Machine-learning estimates, not calculations

crystal, system, method, remark, result
4H-SiC, Cr_i interstitial paired with a Cu_i interstitial, ML-estimated HSE06, shallow levels aren't counted, depth of the +2/+1 level below the CBM 1.52 eV
monoclinic HfO2, F on O's site next to Nb on Hf's site, ML-predicted HSE06, shallow levels aren't counted, CBM-referenced depth of ε(+1/0) 1.57 eV